Output of a DFT surrogate for materials that may not exist

[ML-RPBE] La2BiRh2 (No. 139), (103)-oriented surface: adsorption energy of O by RPBE = -1.15 eV
[ML-r²SCAN+rVV10 with HSE06 band edges] hexagonal Zr(0001) deposited on rhombohedral NaYS2(10-14) (remark: this method failed a lab check): electron barrier = 0.27 eV
[ML-DFT (r2SCAN)] BaTi3SeS6 (No. 143): bulk modulus = 38.4 GPa
[ML-r²SCAN+rVV10] Ba2TeI2 (No. 8): mean electron mass = 0.60 electron masses
[ML-DFT (r2SCAN)] Ag3Si (No. 139), (101)-oriented surface: work function = 4.36 eV
[ML-r²SCAN+rVV10 with HSE06 band edges] CsKTl4CoBS6 (No. 14), K antisite on the B site, under the most favorable growth conditions for the defect (remark: further charges may be stable): formation energy with Fermi level in mid gap = 1.91 eV
[ML-DFT (r2SCAN)] Nb5Al9Cu6 (No. 164) (remark: without LO-TO splitting): top optical phonon = 405 cm⁻¹
[ML-r²SCAN+rVV10] a-(SiO2)0.479(MgO)0.457(Y2O3)0.064 (remark: a learned potential made the glass): formation energy = -3.11 eV/atom
[ML-DFT (r2SCAN)] SrCaFeTaO6 (P21), (100) surface: surface energy = 1.28 J/m²
[ML-DFT (r2SCAN)] Th2Mn3Si (No. 166): bulk modulus = 73 GPa
[ML-DFT (r2SCAN)] Au8Si (No. 139), (114)-oriented surface: work function = 5.12 eV
[ML-DFT (r2SCAN)] CaRhIr2Ga4 (R-3m): energy of formation = -0.59 eV per atom
[ML-HSE06 with spin–orbit coupling] In0.3125Ga0.6875As0.8125Sb0.1875/In0.75Al0.125Ga0.125As0.3125P0.6875, strained to InP (001) (remark: this method failed a lab check): hole barrier from the first layer into the second = 0.53 eV
[ML-hybrid DFT (HSE06)] Ga6SnRuO11F4 (No. 164), (10-11)-oriented surface, from the bulk band edges: ionization potential = 7.71 eV
[ML-PBEsol with spin–orbit coupling] Sn3Mo8C3N4 (No. 186): resistivity at 300 K = 62 μΩ cm
[ML-r²SCAN, without spin-orbit coupling, over all directions] Sr3YFeN4 (No. 11): mean electron mass = 2.54 electron masses